{"formula": "lead(II) tellurite", "sg": "R3c", "xc": "ML-r2SCAN", "remark": "without LO-TO splitting", "highest zone-center phonon frequency [cm⁻¹]": 721}
{"formula": "Ag3SbS4", "sg": "I-42m", "xc": "ML-r2SCAN", "remark": "without LO-TO splitting", "highest zone-center phonon frequency [cm⁻¹]": 340}
{"formula": "Bi2TlTeI3F4", "sg": "Pmn21", "xc": "ML-r2SCAN+rVV10", "remark": "without LO-TO splitting", "highest zone-center phonon frequency [cm⁻¹]": 355}
{"formula": "In3AuPd12", "sg": "P4/mmm", "xc": "ML-r2SCAN", "remark": "without LO-TO splitting", "highest zone-center phonon frequency [cm⁻¹]": 216}